At the ML-r2SCAN level, the monoclinic HfBiAs3O10 (10-1) surface (P21/c, no. 14) (from the bulk band edges) shows an IP of 7.42 eV.

At the ML-r2SCAN level, the rhombohedral ordered Hg0.5Cd0.5S (10-14) surface (R-3m, no. 166) (from the bulk band edges) shows an IP of 5.76 eV.

According to ML-HSE06, the monoclinic CsLa(SeO4)2 (10-2) surface (P21/c, no. 14) (from the bulk band edges) has an IP of 8.58 eV.

According to ML-r2SCAN+rVV10, the (001) surface of CdSnSbP (Cc) (from the bulk band edges) has an IP of 4.61 eV.